# Machine-learning estimates for materials that may not exist

Cu3MoO6 (space group Pa-3) was studied in ML-HSE, where its sub-bandgap reflectance equals 0.14. Within ML-HSE, Fr3Ge2B2Sb2OsO16 (space group C2/c) is found to have a sub-bandgap reflectance of 0.09. K3NaP2O6Cl2 (space group P-3m1) was studied in ML-r²SCAN, where its sub-bandgap reflectance equals 0.043. Within ML-r²SCAN and r²SCAN+rVV10, Ge8Se7SO8 (space group Immm) is found to have a sub-bandgap reflectance of 0.15. Fr(BF4)2 (space group P3m1) was studied in ML-r²SCAN+rVV10 and HSE06, where its sub-bandgap reflectance equals 0.032. ZnBe4Te5 (zinc beryllium telluride) (space group Cmc21) was studied in ML-r²SCAN and r²SCAN+rVV10, where its sub-bandgap reflectance equals 0.21. PbMg2F6 (lead magnesium fluoride) (space group P4/mmm) was studied in ML-HSE, where its sub-bandgap reflectance equals 0.044. Within ML-r²SCAN, ZrPbO4 (zirconium lead oxide) (space group I41/a) is found to have a sub-bandgap reflectance of 0.18. SrP10 (strontium phosphide) (space group Cmc21) was studied in ML-r²SCAN, where its sub-bandgap reflectance equals 0.24. SbScO4 (space group Cmmm) was studied in ML-HSE, where its sub-bandgap reflectance equals 0.11. calcium hypophosphite (space group Pmma) was studied in ML-r²SCAN and r²SCAN+rVV10, where its sub-bandgap reflectance equals 0.053. Ca4TbDy3Ge2O14 (space group P21/c) was studied in ML-HSE, where its sub-bandgap reflectance equals 0.09. BeZnSiGeN4 (space group Pm) was studied in ML-HSE, where its sub-bandgap reflectance equals 0.13. Within ML-r²SCAN, AgBSeS (space group C2/m) is found to have a sub-bandgap reflectance of 0.20. Sr4AcLaSb2O12 (space group Pc) was studied in ML-r²SCAN and HSE06, where its sub-bandgap reflectance equals 0.10. Mg3CaHf4O12 (space group Pm) was studied in ML-HSE, where its sub-bandgap reflectance equals 0.10.